Formula  Symmetry  Case  Method  Remark  Result
Li3Si2AsOsO11  C2/c  -  ML-HSE06 hybrid DFT  -  estimated band gap 2.13 eV
orthorhombic PdHfO<sub>4</sub>  No. 65  substitutional thulium impurity at the palladium site  an ML model of the study of a defect (r2SCAN, against HSE06's band edges)  further charges may be stable  ΔHf of the defect at EF = E_VBM + Eg/2 in its most favorable growth limit 2.11 eV
monoclinic NpO5RbSi  C2/c  -  ML-r2SCAN meta-GGA  -  estimated band gap 1.09 eV
YScO3/CaSnxGe1−xO3 (x = 0.75) heterostructure on LSAT(001)  -  -  an ML model of a dielectric-dependent hybrid with spin–orbit coupling  this method failed a lab check  valence band offset ΔEv (positive if lower in CaSn0.75Ge0.25O3) 0.80 eV